Machine-learning estimates, not calculations

## ScPd3(110)/ZrMo2(110)
ML-estimated r2SCAN+rVV10 results
work per unit area to separate the interface into two free surfaces: 4.59 J/m^2

## NiAl(110)/Ge(100)
ML-estimated r2SCAN+rVV10 results
remark: this method failed a lab check: work of separation
work per unit area to separate the interface into two free surfaces: 2.34 J/m^2